| crystal | space group | functional | interband ε2 (1 eV) |
|---|---|---|---|
| tetragonal CuPt2Au | I-4m2, no. 119 | ML-r2SCAN meta-GGA | 48.4 |
| rhombohedral Zr3TiN2Sb2 | R3m, no. 160 | ML-r2SCAN meta-GGA | 37.2 |
| SrRu2Mo2 | I4/mmm | ML-r2SCAN meta-GGA | 25.8 |
| monoclinic La4Co3Cu16 | Cm, no. 8 | ML-r2SCAN meta-GGA | 46.3 |
| Y8NiSn2 | C2/m | ML-r2SCAN meta-GGA | 30.2 |
| hexagonal LaMg3Ga2 | P6/mmm, no. 191 | ML-r2SCAN meta-GGA | 38.6 |
| Mn4PdRu | Cmmm | ML-r2SCAN meta-GGA | 35.6 |
| tetragonal Ca4Ga6SiGeIr8 | P4mm, no. 99 | ML-r2SCAN meta-GGA | 29.8 |
| orthorhombic CoPtZnGa | Pmmm, no. 47 | ML-r2SCAN meta-GGA | 31.9 |
| orthorhombic Ba3Ni4Ga4 | Immm, no. 71 | ML-r2SCAN meta-GGA | 30.6 |
| orthorhombic Tm3Os | Pnma, no. 62 | ML-r2SCAN meta-GGA | 35.4 |
| monoclinic Au4Pt2Ga3 | C2/m, no. 12 | ML-r2SCAN meta-GGA | 39.6 |